ML estimates for real and hypothetical materials (not first-principles results):

With ML-r²SCAN+rVV10, we obtain for Bi<sub>5</sub>Sb<sub>4</sub>Te [Immm, No. 71] a DOS at E<sub>F</sub> with SOC of 0.454 per eV per atom.

Calculations on lithium chloride [Fm-3m, No. 225] with ML-r2SCAN yield a phonon cut-off frequency ν<sub>max</sub> of 390 cm⁻¹.

With ML-r2SCAN, we obtain for Nb<sub>6</sub>TaW [Amm2, No. 38] a real part of the dielectric constant at a wavelength of 633 nm of -2.6.

Calculations on SnMgPt2Si2 [P-3m1] with ML-r2SCAN yield an imaginary part of the interband dielectric function at 0.75 eV of 31.0.

With ML-r2SCAN, we obtain for La2YBe2AgIn3 [Amm2] a lowest unscreened intraband plasma energy over electric-field directions of 2.18 eV.

Calculations on CsF<sub>7</sub>Tl<sub>2</sub> [Cmmm, No. 65] with ML-r2SCAN yield a hydrostatic bulk modulus of 52 GPa.

With ML-r²SCAN+rVV10, we obtain for C<sub>6</sub>H<sub>4</sub>S<sub>2</sub>O<sub>7</sub>U [C2, No. 5] a DOS effective mass m<sub>d</sub>* of the conduction band of 30 m₀.

With ML-r2SCAN, we obtain for Cu<sub>2</sub>Pd<sub>3</sub>Sr<sub>8</sub> [Cmmm, No. 65] an imaginary part of the dielectric function at 633 nm of 9.2.